Surrogate-model predictions

| crystal | space group | case | theory | result |
|---|---|---|---|---|
| rhombohedral YOF | - | N(i) with charge +1 | estimated r2SCAN | diffusion barrier 1.27 eV |
| ZnO | P63mc | +1 state of Cr_int, wurtzite | estimated r2SCAN | activation energy for migration 0.67 eV |
| zinc-blende GaAs | - | substitutional Cu on the Ga sublattice diffusing with a Ga vacancy carrying total charge -5 | estimated r2SCAN | migration barrier 1.9 eV |
| ZrSiO4 | - | interstitially diffusing N carrying total charge -1, zircon-type | surrogate HSE06 | migration barrier 1.44 eV |
| ZnSe | F-43m | W_i, q = +4, zinc-blende | surrogate HSE06 | activation energy for migration 1.52 eV |
| ZnTe | F-43m | Mn_Zn–V_Zn complex in charge state -3, zinc-blende | ML-r2SCAN | kinetic barrier to long-range diffusion 1.29 eV |
| rhombohedral LaAlO3 | - | interstitially diffusing Fe, q = 0 | ML-estimated r2SCAN | migration barrier 1.13 eV |
| GaSb | F-43m | Nb_Ga bound to a nearest-neighbour Ga vacancy in the 0 charge state, zinc-blende | estimated r2SCAN | kinetic barrier to long-range diffusion 1.83 eV |
| germanium | - | Ca on Ge moving with a neighbouring V_Ge, q = -4 | surrogate r2SCAN | activation energy for migration 1.85 eV |
| Ga2O3 | - | Ni interstitial, q = 0, β-phase | ML-predicted HSE06 | hopping barrier for long-range diffusion 0.31 eV |
| C | - | -1 state of the Cu interstitial, diamond-cubic | ML-predicted HSE06 | migration barrier 2.51 eV |
| AlN | P63mc | Ti atom at an interstitial site [+3], wurtzite | ML-predicted r2SCAN | migration barrier 2.09 eV |